Surrogate-model predictions

crystal  space group  case  functional  remark  result
α-Al2O3  -  Fe at an Al site paired with a vacancy on the Al site  estimated HSE06  shallow levels aren't counted  transition level below conduction band (-2/-3) 5.6 eV
Hf0.5Zr0.5O2 in hafnia's polar orthorhombic form, with Hf and Zr in alternate (001) planes  -  La on Zr's site next to Sc on Hf's site  ML-estimated HSE06  shallow levels aren't counted  charge transition level (+2/+1) below the conduction band minimum 5.12 eV
α-quartz SiO2  P3221  extra O atom between lattice sites and Nb on the Si sublattice side by side  estimated HSE06  shallow levels aren't counted  energy of the 0/-1 transition below the conduction band bottom 4.78 eV
4H-SiC  -  Ag on the C site paired with an extra, interstitial F atom  ML-predicted HSE06  shallow levels aren't counted  +2/+1 thermodynamic level below the CBM 2.64 eV
baddeleyite-type HfO2  -  extra, interstitial Li atom beside Te at an O site  surrogate HSE06  shallow levels aren't counted  E_C − ε(+1/-1) 0.52 eV
β-Ga2O3  -  nearest-neighbor pair of a Mn_i interstitial and a Be_i interstitial  surrogate HSE06  shallow levels aren't counted  transition level below conduction band (+3/+2) 1.32 eV
bixbyite Y2O3  -  Cu_Y-Cu_i complex  ML-estimated HSE06  shallow levels aren't counted  energy of the +3/+2 transition below the conduction band bottom 5.36 eV
bulk hexagonal BN  -  nearest-neighbor pair of a Si_B substitution and an As atom occupying a B site  ML-predicted HSE06  shallow levels aren't counted  +3/+2 transition level relative to the CBM (downward) 4.44 eV
rutile TiO2  -  nearest-neighbor pair of potassium on the titanium site and iron on the titanium site  estimated HSE06  shallow levels aren't counted  +2/+1 transition level relative to the CBM (downward) 2.93 eV
bulk 2H-MoS2  -  substitutional O on the S site as a nearest neighbour of the Cl_i defect  ML-estimated HSE06  shallow levels aren't counted  energy of the 0/-1 transition below the conduction band bottom 0.22 eV
zinc-blende SiGe  -  P_Si-S_Si complex, an ordered alloy  ML-estimated HSE06  shallow levels aren't counted  transition level below conduction band (+1/0) 0.09 eV
zinc-blende GaP  -  K in place of one Ga atom paired with interstitial Na  surrogate HSE06  shallow levels aren't counted  transition level below conduction band (0/-1) 1.74 eV
rutile SnO2  -  complex of substitutional Cu on the Sn site and a single Al atom replacing Sn at nearest-neighbour separation  ML-estimated HSE06  shallow levels aren't counted  -3/-4 transition level relative to the CBM (downward) 0.02 eV